* CoCdRb$_{2}$Si$_{2}$Te$_{7}$ [P$\bar{1}$, No. 2], 300 K: ML-r2SCAN+rVV10 C$_{V}$/V 1.14 MJ/(m³ K)
* YPO$_{4}$·2H$_{2}$O [C2/c, No. 15], 300 K: ML-r²SCAN C$_{V}$/V 2.34 MJ/(m³ K)